# Learned estimates of DFT results for real and hypothetical materials (not calculations)

Compound & Method & Remark & Work of separation W$_{sep}$ [J/m^2] \\
\hline
P6/mmm NbAu2(11-20) on Pm-3m FeCo(110) & ML-r²SCAN+rVV10 & this method failed a lab check & 4.28 \\
Ir$_{4}$Si$_{5}$(001) [P2$_{1}$/m] on NiSb$_{2}$(010) [Pnnm] & ML-r²SCAN+rVV10 & this method failed a lab check & 1.83 \\
K$_{2}$HgO$_{2}$(110) [I4/mmm] on KCl(100) [Fm$\bar{3}$m] & ML-r²SCAN+rVV10 & this method failed a lab check & 0.31 \\
V(110) [Im$\bar{3}$m] on ZrGe$_{2}$(010) [Cmcm] & ML-r²SCAN+rVV10 & this method failed a lab check & 4.56 \\